Estimates, from a fitted model

Each compound, then its ML-estimated ionization potential [eV]
PbCuSeF: 5.12
Cu1.3Na0.7SnO3: 5.08
VI: 5.40
H6PbCNF3: 7.17
H5HgI3SN2: 5.96
CH5As2GeCl3: 6.79
NBr3: 7.14
TeI2 (tellurium(II) iodide): 5.75